These calculated values have been blurred a little, so none is exact

Compound; System; Theory; Remark; Equilibrium binding energy at the host's own trapped hole's level [eV]
monoclinic HfO2; complex of C at an O site and a Cu atom at an interstitial site; approximate HSE06; "C_O–Cu_i(+7) may not be converged; the host may rearrange around C_O(+6); C_O(+6) may not be converged; a level of C_O–Cu_i may be missing"; -3.22